Estimated by a model fitted to DFT

1. P2$_{1}$/m ZrTe$_{3}$ (001)/Fd-3m CoCr$_{2}$O$_{4}$ (111) junction: ML-estimated r2SCAN+rVV10 (remark: this method failed a lab check: work of separation) ideal work of separation 0.6 J m⁻²
2. Cmcm TaB (010)/Fm-3m HfN (100) junction: ML-estimated r2SCAN+rVV10 ideal work of separation 6.1 J m⁻²